Machine-learning estimates for possibly hypothetical materials.

SnGe₂F₈ in C2/m; ML-r2SCAN+rVV10; elastic stiffness C44: 12 GPa
Ca₅Pb₇Al₁₆Cr₂Ge₂O₄₈ in P1; ML-r2SCAN+U shifted to the HSE06 gap; index of refraction at 589 nm: 2.0
Ra₁₀SrSb₆P₂ in C222; ML-r2SCAN; cell volume per atom: 46 A^3/atom
LaCoGa in P213; ML-r2SCAN; ε2 at 0.75 eV excluding the intraband (Drude) term: 33
Ac₃Nb₂N₅S₂ in I4/mmm; ML-r2SCAN shifted to the HSE06 gap; direct absorption coefficient at 589 nm: 12 per μm
CaSn₃As₂Br₂ in R-3m; ML-r2SCAN+rVV10; total magnetic moment per atom: 0.00 μB per atom
FeInIrS₅ in Pmn2₁; ML-r2SCAN+rVV10; E_coh: 4.3 eV per atom
La₈SiSe₄S₃ in R-3m; ML-r2SCAN; maximum plasma energy ħω_p: 3.6 eV
InGaTe₃ in Cc, Te self-interstitial (Teᵢ); ML-r2SCAN+rVV10 with HSE06 band edges (remark: further charges may be stable); (0/+1) thermodynamic transition level below the conduction band edge: 1.2 eV
Ca₃Pd₃Zn₈ in Immm; ML-r2SCAN; imaginary part of the dielectric function at 633 nm: 13
SrInGa2 in P4/mmm; ML-r2SCAN; free-carrier plasma energy without interband screening: 6.5 eV
La₆CO₅ in C2/m; ML-r2SCAN; resistivity × MFP along the best axis: 14 ×10⁻¹⁶ Ω m²
Ba3Sr2Bi4 in C2/m; ML-r2SCAN+rVV10; L* (CIELAB colour): 69
CdPa₂NpO₈ in I-4m2; ML-r2SCAN shifted to the HSE06 gap; index of refraction at 589 nm: 2.2
La₂ZnO₄ in C2/m, calculated at 300 K; ML-r2SCAN; off-diagonal contribution to lattice thermal conductivity in percent: 19
NbCr₂PtH in P4/mmm; ML-r2SCAN; ρλ figure of merit along the worst transport axis: 18 ×10⁻¹⁶ Ω m²
CaCu2Zn9 in R-3m; ML-r2SCAN; ε2 at 0.75 eV excluding the intraband (Drude) term: 61
Y₄Ge₈Ir₃Pd₂Pt₃ in R3m; ML-r2SCAN; E_coh: 5.6 eV per atom
Ca₂Mg₄RhPt in R3m; ML-r2SCAN (remark: probably metallic, and in good metals electrons carry most of the heat); minimum lattice thermal conductivity: 0.62 W m⁻¹ K⁻¹
Mg₂CdO₄ in I4₁/a, neutral vacancy on the Cd sublattice (V_{Cd}), μ_Cd at the Cd-rich limit; ML-r2SCAN; unrelaxed formation energy E_f: 6 eV
V₃AsC₂ in P6₃/mmc; ML-r2SCAN; width of the energy range where the principal components of Re ε differ in sign: 0.00 eV
ScPdZn₁₁ in C2/m; ML-r2SCAN; modulus of elasticity in tension: 119 GPa
K₆Ir₂O₉(001) surface in Cm; ML-r2SCAN; predicted electronic band gap of the surface: 0.6 eV
Y₃Mg₃RhAl₂ in P-62m; ML-r2SCAN; plasmonic quality factor −ε1/ε2 at 633 nm: 0.3
MgTi₃Ni₈ in R3m; ML-r2SCAN; ħω of the lowest plasmon: 12 eV
Y₃ZnIn₁₂ in P4/mmm; ML-r2SCAN; resistivity × MFP along the best axis: 14 ×10⁻¹⁶ Ω m²
Au₂Ga₂Sb in P-3m1; ML-r2SCAN; width of the energy range where the principal components of Re ε differ in sign: 0.00 eV
YSnS₃ in C2; ML-r2SCAN+SOC; spin-splitting energy ΔE (VB): 4.4 meV
TaNiAuPt in I-4m2; ML-r2SCAN; L* (CIELAB colour): 78
Cs2Ga2Hf3O10 in Fdd2; ML-r2SCAN; max. coupling kt²: 1.3 %
Sc₆O₅Rh in Cmmm; ML-r2SCAN; rms Fermi velocity ⟨v_F²⟩^(1/2): 4.0 ×10⁵ m/s
Sc2CdSn2As3 in I4/mmm; ML-r2SCAN; 650 nm reflectance: 53 %